- NiGa2 (Fm-3m): ML-PBEsol + SOC room-temperature resistivity 7.0 uOhm cm
- Fe5Sn (Cmmm): ML-PBEsol + SOC room-temperature resistivity 18.2 uOhm cm
- SrPtSb (P-6m2): ML-r²SCAN room-temperature resistivity 27.2 uOhm cm
- Hf4Sn3SbTe4 (Cccm): ML-r²SCAN room-temperature resistivity 30.2 uOhm cm
- CoMnBe2 (Fm-3m): ML-PBEsol room-temperature resistivity 11.3 uOhm cm
- Mn11Fe5Ni12 (P2/m): ML-r²SCAN room-temperature resistivity 18.9 uOhm cm
- Sc5TiN6 (C2/m): ML-r²SCAN room-temperature resistivity 16.4 uOhm cm
- LaMnSi (P213): ML-r²SCAN room-temperature resistivity 158 uOhm cm
- U9Ti3GeN16 (Amm2): ML-r²SCAN room-temperature resistivity 132 uOhm cm
- Co2CuSb6 (P-31m): ML-PBEsol + SOC room-temperature resistivity 28.8 uOhm cm
- Mg2Cu3Co (P63/mmc): ML-PBEsol room-temperature resistivity 14.3 uOhm cm
- Ba2Tb2Hf6Mn4Ge3 (P1): ML-r²SCAN room-temperature resistivity 159 uOhm cm